Values estimated by a neural network:

[ML-r²SCAN+rVV10 with HSE06 band edges] ZnMoTeO6 (P21212), substitutional Fe impurity at the Zn site, at the allowed chemical potentials that minimize its formation energy (remark: further charges may be stable): formation energy with Fermi level at valence band top (charge 0) = 0.5 eV
[ML-r²SCAN with HSE06 band edges] CdGa4As4Se (R3m), substitutional Si impurity at the Ga site, at the allowed chemical potentials that minimize its formation energy (remark: further charges may be stable): formation energy with Fermi level at valence band top (charge 0) = 0.6 eV
[ML-r²SCAN with HSE06 band edges] Ba3Ca4O7 (Immm), substitutional La impurity at the Ca site, at the allowed chemical potentials that minimize its formation energy (remark: further charges may be stable): formation energy with Fermi level at valence band top (charge 0) = 0.4 eV
[ML-r²SCAN with HSE06 band edges] YSi3N5 (P212121), substitutional Dy impurity at the Y site, at the allowed chemical potentials that minimize its formation energy (remark: further charges may be stable): formation energy with Fermi level at valence band top (charge 0) = 0.3 eV